ML estimates for known or invented materials (not simulated directly):

With ML-r2SCAN+rVV10, we obtain for Ag3ScSe6U2 (No. 64) a formation energy of -1.14 eV/atom.